Surrogate-model predictions

* magnesium hydride (101) on Ge2ON2 (010): ML-r2SCAN+rVV10 interfacial work of separation 1.95 J m-2
* body-centered cubic tungsten (100) on mercuric iodide (001): ML-r2SCAN+rVV10 (remark: this method failed a lab check: work of separation) interfacial work of separation 1.86 J m-2
* disilicon dinitride oxide (110) on potassium auride oxide (110): ML-r2SCAN+rVV10 interfacial work of separation 1.29 J m-2
* tantalum diboride (10-11) on thorium monotelluride (110): ML-r2SCAN+rVV10 interfacial work of separation 2.12 J m-2